Surrogate-model predictions for materials that may not exist.

When Ga<sub>3</sub>Mg<sub>6</sub>La<sub>2</sub>(10-11) surface (P-62m, hexagonal) is calculated with ML-RPBE, the adsorption energy of C by RPBE is 2.21 eV.
We ran ML-r2SCAN+rVV10 with HSE06 band edges on Ga (010) on top of BiOCl (001) and found that its electron barrier is 0.15 eV.
When OsMgSi(10-11) surface (P-62m, hexagonal) is calculated with ML-r²SCAN, the surface energy is 1.74 J/m².
We ran ML-r²SCAN on a-Al-Mg-O-N (cation ratio Al:Mg = 90:10, N/(N+O) = 0.31) (remark: a learned potential made the glass) and found that its static dielectric constant is 9.1.
When Cu alloyed with Au (T = 800 K) is calculated with ML-r²SCAN, the free energy of segregation to grain boundaries is -0.32 eV.
We ran ML-r²SCAN on BeAl4Se7 (C2) and found that its shear modulus is 28.2 GPa.
We ran ML-r²SCAN on a BaN₂Ti(110) slab (I-42d) and found that its ionization potential is 3.03 eV.
We ran an ML model of a learned potential on a-Ge–Se (29 at.% Ge and 71 at.% Se) and found that its density is 3.86 g/cm³.
When Pd3Pb on AlGaN2(000-1) is calculated with ML-r2SCAN with HSE06 band edges (remark: this method failed a lab check), the electron barrier is 2.91 eV.
We ran ML-r²SCAN on Cu<sub>2</sub>PdSb<sub>2</sub> (Pmn2<sub>1</sub>, orthorhombic) and found that its resistivity at 300 K is 19.4 μΩ cm.
We ran ML-r2SCAN+rVV10 on AlCs<sub>3</sub>F<sub>6</sub> (Fm-3m, cubic) and found that its shear modulus is 11.9 GPa.
We ran ML-r2SCAN+rVV10 on Co<sub>12</sub>Pd<sub>2</sub>P<sub>7</sub> (P-6, hexagonal) and found that its energy of formation is -0.47 eV per atom.
When a Ru (0001) [P6<sub>3</sub>/mmc]/ThN (111) [Fm-3m] stack is calculated with ML-r2SCAN+rVV10 (remark: this method failed a lab check), the work of separation is 4.36 J/m².
We ran ML-r²SCAN on Ni alloyed with B (T = 400 K) and found that its free energy of segregation to grain boundaries is -1.62 eV.
When YNaF<sub>4</sub> (Pbcn, orthorhombic) is calculated with ML-r2SCAN+U and HSE06, the electronic permittivity is 2.10.
When Ta<sub>4</sub>KIO<sub>14</sub> (P-1, triclinic) (absolute temperature 300 K) is calculated with ML-r²SCAN, the isotopically pure lattice thermal conductivity is 2.50 W/(m K).